ML-r2SCAN+rVV10 with HSE06 band edges predicts that Pb(111) in contact with CdF2(110) has an electron barrier of 0.54 eV.
ML-r2SCAN+rVV10 with HSE06 band edges predicts that Sn(100) in contact with NaCl(001) has an electron barrier of 3.13 eV.
ML-r2SCAN+rVV10 with HSE06 band edges gives TiAl(101) in contact with BaSO4(001) an electron barrier of 3.00 eV.
ML-r2SCAN+rVV10 with HSE06 band edges gives Bi(0001) on Sb2O3(100) (valentinite structure) an electron barrier of 1.35 eV.
ML-r2SCAN+rVV10 with HSE06 band edges predicts that Sn(100) in contact with Hf-terminated SrHfO3(101) has an electron barrier of 2.40 eV.
ML-r2SCAN+rVV10 with HSE06 band edges gives Cu(111) in contact with LiTaO3(10−10) an electron barrier of 1.46 eV.
ML-r2SCAN+rVV10 with HSE06 band edges gives Fe(110) in contact with BeAl2O4(100) an electron barrier of 4.70 eV.
ML-r2SCAN+rVV10 with HSE06 band edges gives Fe(110) in contact with LiTaO3(11−20) an electron barrier of 1.28 eV.
ML-r2SCAN+rVV10 with HSE06 band edges gives Ru(0001) in contact with La2SiO5(−101) an electron barrier of 2.82 eV.
ML-r2SCAN+rVV10 with HSE06 band edges predicts that Ta(110) in contact with ZnWO4(010) has an electron barrier of 0.39 eV.
ML-r2SCAN+rVV10 with HSE06 band edges gives Au(001) on LiGaO2(100) (β-NaFeO2 structure) an electron barrier of 2.34 eV.
ML-r2SCAN+rVV10 with HSE06 band edges gives CuAu(101) in contact with MoO3(100) an electron barrier of 0.39 eV.
ML-r2SCAN+rVV10 with HSE06 band edges gives Bi(0001) in contact with BaSO4(100) an electron barrier of 3.32 eV.
ML-r2SCAN+rVV10 with HSE06 band edges predicts that Ir(111) in contact with SrF2(111) has an electron barrier of 4.30 eV.
ML-r2SCAN+rVV10 with HSE06 band edges predicts that Mo(110) in contact with PbWO4(001) has an electron barrier of 1.35 eV.
ML-r2SCAN+rVV10 with HSE06 band edges predicts that Ag(111) on CaTiO3(100) (orthorhombic perovskite structure) has an electron barrier of 0.29 eV.
ML-r2SCAN+rVV10 with HSE06 band edges predicts that V(110) in contact with ZrO2-terminated BaZrO3(001) has an electron barrier of 0.71 eV.
ML-r2SCAN+rVV10 with HSE06 band edges gives Bi(0001) in contact with Y2O3(110) an electron barrier of 3.09 eV.
ML-r2SCAN+rVV10 with HSE06 band edges gives Cu3Au(111) in contact with Y2Si2O7(111) an electron barrier of 2.72 eV.
ML-r2SCAN+rVV10 with HSE06 band edges gives Hf(0001) on BaO-ended BaZrO3(001) (cubic perovskite structure) an electron barrier of 0.47 eV.
ML-r2SCAN+rVV10 with HSE06 band edges gives Ir(111) in contact with BiOCl(001) an electron barrier of 0.42 eV.
ML-r2SCAN+rVV10 with HSE06 band edges gives CuZn(110) in contact with CaO(001) an electron barrier of 2.93 eV.
ML-r2SCAN+rVV10 with HSE06 band edges gives Pt(001) in contact with ZrSiO4(101) an electron barrier of 3.61 eV.
ML-r2SCAN+rVV10 with HSE06 band edges gives Os(0001) in contact with LiCl(001) an electron barrier of 4.29 eV.
ML-r2SCAN+rVV10 with HSE06 band edges predicts that K(110) in contact with Li2O(111) has an electron barrier of 3.52 eV.
ML-r2SCAN+rVV10 with HSE06 band edges gives Ga(010) in contact with β-silicon nitride-type Si3N4(10−10) an electron barrier of 3.30 eV.
ML-r2SCAN+rVV10 with HSE06 band edges predicts that Ir(001) on Ga2O3(100) (β-gallia structure) has an electron barrier of 0.85 eV.
ML-r2SCAN+rVV10 with HSE06 band edges gives Sb(0001) in contact with ZnO(10−10) an electron barrier of 0.42 eV.
ML-r2SCAN+rVV10 with HSE06 band edges gives Co(0001) in contact with YAlO3(010) an electron barrier of 3.97 eV.
ML-r2SCAN+rVV10 with HSE06 band edges gives Cd(0001) in contact with MgF2(100) an electron barrier of 1.87 eV.
ML-r2SCAN+rVV10 with HSE06 band edges gives CoAl(110) on BaO-ended BaZrO3(001) (cubic perovskite structure) an electron barrier of 1.88 eV.
ML-r2SCAN+rVV10 with HSE06 band edges predicts that Zn(0001) in contact with Mg-terminated KMgF3(001) has an electron barrier of 4.55 eV.